Machine-learning estimates, not calculations

zinc-blende GaAs, interstitial C next to interstitial N by ML-predicted HSE06 -> complex binding energy with E_F at the conduction band's bottom 1.5 eV